Machine-learning estimates, not calculations

When nitrogen replacing oxygen adjacent to the lithium interstitial in c-In2O3 is calculated with estimated DFT-HSE06 (remark: shallow levels aren't counted), the (4+/3+) charge transition level below the CBM is 1.73 eV.
We ran ML-predicted DFT-HSE06 on In on Hf's site next to interstitial O in monoclinic HfO2 (P21/c) (remark: shallow levels aren't counted) and found that its (+/0) charge transition level below the CBM is 4.44 eV.